Machine-learning estimates, not calculations

cubic Ni3Ge (111) grown on orthorhombic Cu2SnTe3 (010) by ML-predicted r2SCAN+rVV10 → separation work 1.56 J/m2
cubic CaSe (100) grown on orthorhombic InOF (101) by ML-predicted r2SCAN+rVV10 → separation work 0.73 J/m2
Cd (0001) in contact with LaOCl (001) by ML-predicted r2SCAN+rVV10 (remark: this method failed a lab check: a work of adhesion's change between two substrates) → ideal work of separation (W_sep) 0.34 J/m2
tetragonal Mo2B (001) grown on PbFCl-type LaSF (001) by ML-predicted r2SCAN+rVV10 (remark: this method failed a lab check: work of separation) → separation work 2.6 J/m2
Ta (110) in contact with YF3 (010) by ML-predicted r2SCAN+rVV10 (remark: this method failed a lab check: a work of adhesion's change between two substrates) → ideal work of separation (W_sep) 0.74 J/m2
cubic LuPd (100) grown on tetragonal Ag2BaGeS4 (001) by ML-predicted r2SCAN+rVV10 (remark: this method failed a lab check: work of separation) → separation work 2.8 J/m2
α-Cr2O3 (0001) grown on tetragonal ZrO2 (001) by ML-predicted r2SCAN+rVV10 → separation work 1.16 J/m2
cubic MgRh2O4 (110) grown on hexagonal CaTa4O11 (10-12) by ML-predicted r2SCAN+rVV10 → separation work 2.32 J/m2
R-3 Ba2BiSbO6(11-20) on I4/m Ba2CaWO6(112) by ML-predicted r2SCAN+rVV10 → separation work 2.27 J/m2
P63/mcm Sc5Ge3(10-10) on Pm-3m CuAu3(100) by ML-predicted r2SCAN+rVV10 → separation work 3.32 J/m2
I-43m Pd16S7(110) on Pm-3m ErMg(110) by ML-predicted r2SCAN+rVV10 → separation work 3.71 J/m2
PbFCl-type NdOCl (001) grown on rhombohedral CdCN2 (01-12) by ML-predicted r2SCAN+rVV10 → separation work 0.32 J/m2
orthorhombic GeS (001) grown on orthorhombic InPO4 (011) by ML-predicted r2SCAN+rVV10 → separation work 0.61 J/m2
cubic K2PdCl6 (111) grown on InSe (0001) (P-6m2) by ML-predicted r2SCAN+rVV10 → separation work 0.22 J/m2
CoAl (110) in contact with NaF (110) by ML-predicted r2SCAN+rVV10 (remark: this method failed a lab check: a work of adhesion's change between two substrates) → ideal work of separation (W_sep) 0.6 J/m2
tetragonal FePt (001) grown on spinel MgIn2S4 (100) by ML-predicted r2SCAN+rVV10 (remark: this method failed a lab check: work of separation) → separation work 2.07 J/m2
Fm-3m ScSb(100) on Fm-3m KBr(100) by ML-predicted r2SCAN+rVV10 (remark: this method failed a lab check: work of separation) → separation work 0.24 J/m2
Fm-3m HoTe(100) on I4/mmm In(001) by ML-predicted r2SCAN+rVV10 → separation work 0.92 J/m2
cubic ZrRh3 (110) grown on fcc Cu (100) by ML-predicted r2SCAN+rVV10 → separation work 3.5 J/m2
F-43m DyNiSb(110) on Pnma GeS(100) by ML-predicted r2SCAN+rVV10 → separation work 1.07 J/m2
Sb (0001) in contact with HfC (001) by ML-predicted r2SCAN+rVV10 (remark: this method has passed no lab check, and failed one on pairs that react) → ideal work of separation (W_sep) 0.79 J/m2
hexagonal Nb2GaC (0001) grown on hexagonal Zr5Si3 (10-10) by ML-predicted r2SCAN+rVV10 → separation work 4.42 J/m2
γ-Sr2GeSe4 (100) grown on cubic GaSb (110) by ML-predicted r2SCAN+rVV10 → separation work 0.63 J/m2
tetragonal Mo2B (101) grown on anti-Ruddlesden-Popper Ca4P2O (001) by ML-predicted r2SCAN+rVV10 (remark: this method failed a lab check: work of separation) → separation work 1.84 J/m2